Provenance: each value below was estimated by a machine-learned model emulating the named method, and none was calculated or measured. Some random noise has been added.

For the Al2Ga2V complex in Si (Fd-3m), the total binding energy (energy released on assembling the neutral cluster from isolated neutral defects) at the ML-HSE06 level of theory is about 4.7 eV.
We consider the first-neighbour pair formed by the Li_Si substitutional defect and N occupying one Si site in SiGe (remark: all defects neutral), for which the ML-HSE06 binding energy is 1.5 eV.
For In occupying one Si site paired with substitutional Sn on the Ge site at nearest-neighbour distance in SiGe, ordered as zinc blende (the real alloy is random), ML-HSE06 gives the binding energy (cost of moving the two defects far apart, all species neutral) as 0.03 eV.
For Ta at an interstitial site captured by a vacancy on the Ge sublattice in Ge, the binding energy (neutral pair relative to its separate neutral parts, positive if bound) expected from ML-HSE06 is about 2.8 eV.
The value we adopt for the ML-HSE06 binding energy (neutral pair relative to its separate neutral parts, positive if bound) of the 1NN complex of a single Ta atom replacing Ge with a single Al interstitial in SiGe, ordered as zinc blende (the real alloy is random) is about 1.6 eV.
[ML-HSE06] The binding energy (drop in energy from two distant neutral defects to one neutral pair) for a complex of an extra Ti atom between lattice sites and a single Ru interstitial at nearest-neighbour separation in germanium is about 1.7 eV.
With the ML-HSE06 functional, the association energy (energy released on pairing, with all species neutral) for germanium containing Cl on the Ge sublattice and a single Zr interstitial as nearest neighbours works out to 2.2 eV.
The stepwise interstitial binding energy obtained with ML-HSE06 for interstitial Ni trapped by the Mg2V complex in Si (Fd-3m) (remark: all defects neutral) is 1.8 eV.
The ML-HSE06 result for the pairing energy (isolated neutral defects minus neutral pair, positive if bound) of the Ga_Si substitutional defect directly beside interstitial B in silicon is 1.8 eV.
Here the capture energy (drop in energy on adding one neutral interstitial to the neutral cluster) for the complex formed when the Au_i defect joins a monovacancy with three Sb substituted in its first shell in silicon is given by ML-HSE06 as 3.68 eV.
Checked the ML-HSE06 trapping energy (energy released when the neutral cluster binds one more neutral interstitial) for the defect in silicon made by adding interstitial B to a vacancy decorated with two Sb on adjacent substitutional sites and got about 5.82 eV.
The predicted neutral-state binding energy for Zr on the Ge sublattice with Cr at a site normally held by Ge as its nearest neighbour in Ge (Fd-3m), using ML-HSE06, is 1.31 eV.
What does ML-HSE06 give for the binding energy (cost of moving the two defects far apart, all species neutral) of Li on the Ge sublattice with one C atom in an interstitial position as its nearest neighbour in SiGe, ordered as zinc blende (the real alloy is random)? 3.8 eV.
Entry for the Sb_Ge substitutional defect as a nearest neighbour of Li occupying one Ge site in SiGe (remark: all defects neutral): ML-HSE06 pair binding energy = 1.02 eV.
The pairwise binding energy for the nearest-neighbour configuration of a single Cd atom replacing Si and Au substituting for Ge in SiGe, ordered as zinc blende (the real alloy is random) (remark: all defects neutral), according to ML-HSE06, is 1.1 eV.
What does ML-HSE06 give for the pair binding energy (energy of the isolated neutral defects minus that of the neutral pair) of the nearest-neighbour configuration of N substituting for Ge and vanadium substituting for Ge in SiGe (F-43m)? 1.33 eV.
